- ML ZrS₃/TiN (100) interface: ML-r²SCAN+rVV10 with HSE06 band edges (remark: this method failed a lab check) n-type Schottky barrier height 0.15 eV
- monolayer MoSSe (Se side down) on CoSi2(110): ML-r²SCAN+rVV10 with HSE06 band edges (remark: this method failed a lab check) n-type Schottky barrier height 0.82 eV
- monolayer PdSe2 on Nb(110): ML-r²SCAN+rVV10 with HSE06 band edges (remark: this method failed a lab check) n-type Schottky barrier height 1.10 eV
- ML BiOCl/TiS₂ interface: ML-r²SCAN+rVV10 with HSE06 band edges (remark: this method failed a lab check) n-type Schottky barrier height 1.27 eV
- ML SnS₂/Ni (111) interface: ML-r²SCAN+rVV10 with HSE06 band edges (remark: this method failed a lab check) n-type Schottky barrier height 0.33 eV
- ML MoS₂/TiN (100) interface: ML-r²SCAN+rVV10 with HSE06 band edges (remark: this method failed a lab check) n-type Schottky barrier height 0.13 eV
- ML WSSe (Se side down)/Ir (100) interface: ML-r²SCAN+rVV10 with HSE06 band edges (remark: this method failed a lab check) n-type Schottky barrier height 1.12 eV
- ML MoTe₂/Fe (110) interface: ML-r²SCAN+rVV10 with HSE06 band edges (remark: this method failed a lab check) n-type Schottky barrier height 0.67 eV
- ML HfS₂/Mo (110) interface: ML-r²SCAN+rVV10 with HSE06 band edges (remark: this method failed a lab check) n-type Schottky barrier height 0.41 eV
- ML MoSi₂N₄/Rh (110) interface: ML-r²SCAN+rVV10 with HSE06 band edges (remark: this method failed a lab check) n-type Schottky barrier height 0.21 eV
- ML GeS/ZrSiSe interface: ML-r²SCAN+rVV10 with HSE06 band edges (remark: this method failed a lab check) n-type Schottky barrier height 1.69 eV
- ML MoSSe (Se side down)/Nb₂CS₂ interface: ML-r²SCAN+rVV10 with HSE06 band edges (remark: this method failed a lab check) n-type Schottky barrier height 1.73 eV